Q: What does ML-HSE give for Al<sub>3</sub>RuO<sub>6</sub> (space group C2)?
A: The estimated VBM–CBM gap is 2.12 eV.

Q: What does ML-r²SCAN give for ordered Sn<sub>0.25</sub>Si<sub>0.75</sub> (space group R-3m)?
A: The estimated VBM–CBM gap is 0.00 eV.

Q: What does ML-r²SCAN give for a Ru<sub>2</sub>PdPt<sub>8</sub>(1 1 0) slab (space group C2/m)?
A: The γ<sub>surf</sub> is 2.15 J m⁻².

Q: What does ML-r2SCAN+rVV10 with HSE06 band edges give for Fm-3m Pt(100) on P3121 AlPO4(0001) (remark: this method failed a lab check)?
A: The Schottky barrier height for electrons is 3.92 eV.

Q: What does ML-r2SCAN+rVV10 give for a-Hf<sub>0.63</sub>La<sub>0.37</sub>O<sub>1.81</sub> (remark: a learned potential made the glass)?
A: The density ρ is 8.13 g/cm^3.

Task: estimate the ML-r2SCAN with HSE06 band edges result for the point defect Se<sub>P</sub> in ordered GaAs<sub>0.875</sub>P<sub>0.125</sub> (space group F-43m) (remark: further charges may be stable).
Answer: transition level ε(0/-) measured from the VBM 1.63 eV

Task: estimate the ML-r²SCAN result for LaAuTeS (space group P2<sub>1</sub>/c).
Answer: r2SCAN-BTE orientationally averaged lattice thermal conductivity at 300 K in the isotopically pure limit 1.08 W m⁻¹ K⁻¹

Task: estimate the ML-r²SCAN result for GdPtSn (space group Pnma).
Answer: formation energy from the elements -1.13 eV atom⁻¹